# Predictions of a model fitted to DFT (not simulated directly)

| Formula | Theory | Result |
|---|---|---|
| orthorhombic CoAsS(010)/orthorhombic PdS2(001) heterostructure | ML-r2SCAN+rVV10 with HSE06 band edges | E_v(CoAsS) - E_v(PdS2) -0.66 eV |
| sillenite-type Bi12SiO20(100)/HfO2(001) [Pbca] heterostructure | ML-r2SCAN+rVV10 with HSE06 band edges | E_v(Bi12SiO20) - E_v(HfO2) 0.91 eV |
| tetragonal CaO2(001)/C-type Lu2O3(100) heterostructure, lattice match 2 | ML-r2SCAN+rVV10 with HSE06 band edges | E_v(CaO2) - E_v(Lu2O3) 0.15 eV |
| cubic antiperovskite Sr3BiN(110)/orthorhombic OsAs2(101) heterostructure | ML-r2SCAN+rVV10 with HSE06 band edges | E_v(Sr3BiN) - E_v(OsAs2) 0.40 eV |
| tetragonal AlInAs2(100) [zincblende (110)]/hexagonal InGaO3(11-20) heterostructure | ML-r2SCAN+rVV10 with HSE06 band edges | E_v(AlInAs2) - E_v(InGaO3) 2.93 eV |
| tetragonal AlInAs2(100) [zincblende (110)]/stannite-type Cu2CdSnTe4(001) heterostructure | ML-r2SCAN+rVV10 with HSE06 band edges | E_v(AlInAs2) - E_v(Cu2CdSnTe4) -0.47 eV |
| Pmn21 Cu2CdSiSe4(110) on R-3m Bi2Te2Se(0001) | ML-r2SCAN+rVV10 with HSE06 band edges | E_v(Cu2CdSiSe4) - E_v(Bi2Te2Se) 0.15 eV |
| I4/mmm La2O2Te(101) on Fm-3m CaS(100) | ML-r2SCAN+rVV10 with HSE06 band edges | E_v(La2O2Te) - E_v(CaS) 1.04 eV |
| P42/mnm MgF2(100) on Pnma SrCaSi(100) | ML-r2SCAN+rVV10 with HSE06 band edges | E_v(MgF2) - E_v(SrCaSi) -7.25 eV |
| TiO2(100) [P4_2/mnm]/monoclinic InNbO4(11-1) heterostructure | ML-r2SCAN+rVV10 with HSE06 band edges | E_v(TiO2) - E_v(InNbO4) 0.51 eV |
| tetragonal BaSrTi2O6(110) [perovskite (100)]/tetragonal ThOS(001) heterostructure | ML-r2SCAN+rVV10 with HSE06 band edges | E_v(BaSrTi2O6) - E_v(ThOS) 0.10 eV |
| F-43m GaP(110) on P-4m2 InGaAs2(100) [zincblende (110)], fit 2 | ML-r2SCAN+rVV10 with HSE06 band edges | E_v(GaP) - E_v(InGaAs2) -0.50 eV |
| cubic CsF(110)/monoclinic AlNbO4(001) heterostructure | ML-r2SCAN+rVV10 with HSE06 band edges | E_v(CsF) - E_v(AlNbO4) -0.59 eV |
| Pm-3m KMgF3(100) on P63/mmc InGaO3(0001) | ML-r2SCAN+rVV10 with HSE06 band edges | E_v(KMgF3) - E_v(InGaO3) -1.77 eV |
| cuprite Cu2O(110)/trigonal BaZnO2(01-12) heterostructure | ML-r2SCAN+rVV10 with HSE06 band edges | E_v(Cu2O) - E_v(BaZnO2) 1.51 eV |
| trigonal HfSe2(0001)/hexagonal InN(10-10) heterostructure | ML-r2SCAN+rVV10 with HSE06 band edges | E_v(HfSe2) - E_v(InN) 0.15 eV |